Machine-learning estimates for known or invented materials

Formula	Theory	Remark	Electron barrier height [eV]
ML α-In₂Se₃ (tetrahedral In down) on a TiC(100) electrode	ML-r²SCAN+rVV10 with HSE06 band edges	this method failed a lab check	0.55